Q: What does ML-r²SCAN give for Al<sub>2</sub>AuBa<sub>2</sub>Ga (space group P4mm)?
A: The C<sub>abs</sub>/V of a small sphere in water (400–700 nm) is 16.7 μm²/μm³.